According to ML-r2SCAN, Hf2Si on O-terminated diamond(111) has an interface energy of -5.77 J/m^2.
At the ML-r2SCAN level, a ScNi/InGaAs₂(001) Schottky contact shows an interface energy of -0.61 J/m^2.
At the ML-r2SCAN level, NbB on Cd2SeTe(001) shows an interface energy of 1.47 J/m^2.
According to ML-r2SCAN, an YSn₃/Ge(100) Schottky contact has an interface energy of 0.24 J/m^2.
At the ML-r2SCAN level, PdSb2 on 3C-SiC(110) shows an interface energy of 2.27 J/m^2.
At the ML-r2SCAN level, a Mg₃La/4H-SiC(0001̄) Schottky contact shows an interface energy of 1.09 J/m^2.
According to ML-r2SCAN, a Ru₂P/N-terminated diamond(110) Schottky contact has an interface energy of 5.04 J/m^2.
According to ML-r2SCAN, a ReO₃/ZnO(101̄0) Schottky contact has an interface energy of 0.77 J/m^2.